Machine-learning estimates, not calculations

Formula	Space group	System	Functional	Migration barrier [eV]
indium monophosphide	-	diffusion of the Te$_\text{P}$-V$_\text{P}$ complex, doubly positive	surrogate r2SCAN	2.56
rhombohedral lithium metatantalate	R3c	diffusion of the I$_\text{O}$-V$_\text{O}$ complex, triply positive	estimated r2SCAN	2.78
monoclinic zirconium(IV) oxide	P2$_1$/c	migration of the C interstitial, net charge 0	surrogate r2SCAN	2.02
HfO2	Pca21	Lu migration by the vacancy mechanism, polar orthorhombic, on Hf's site, paired with a vacancy of Hf, charge -5	ML-predicted r2SCAN	2.91
gallium monophosphide	-	migration of the S interstitial, doubly negative	surrogate r2SCAN	1.2
magnesium monoxide	-	migration of the Al interstitial, singly negative	ML-r2SCAN	1.16
α-quartz germanium(IV) oxide	P3$_1$21	migration of the Al interstitial, singly negative	ML-r2SCAN	1.95
germanium	-	diffusion of the Fe$_\text{Ge}$-V$_\text{Ge}$ complex, singly negative	ML-predicted r2SCAN	0.81
gallium monoarsenide	-	migration of the Pd interstitial, net charge 0	ML-estimated r2SCAN	0.3
wurtzite beryllium monoxide	P6$_3$mc	diffusion of the As$_\text{O}$-V$_\text{O}$ complex, triply positive	surrogate r2SCAN	2.97
cadmium(II) telluride	-	migration of the Mn interstitial, triply positive	estimated r2SCAN	0.73
4H-carborundum	P6$_3$mc	migration of the Re interstitial, singly positive	ML-predicted r2SCAN	2.86
rock-salt zirconium(III) nitride	Fm-3m	diffusion of the Nb$_\text{Zr}$-V$_\text{Zr}$ complex	estimated r2SCAN	4.34
zinc monoselenide	-	migration of the Ge interstitial, doubly positive	ML-HSE06	0.93
Sc2O3	Ia-3	Sn migration by the interstitial mechanism, bixbyite, charge +2	ML-predicted r2SCAN	1.65
SiGe	F-43m	Au migration by the interstitial mechanism, ordered zinc-blende, charge 0	ML-estimated r2SCAN	0.49